Estimated by a model fitted to DFT

We ran estimated HSE06 on Cl on C's site next to La on Si's site in 3C-SiC and found that its binding energy of the pair in charge state 0 is 1.5 eV.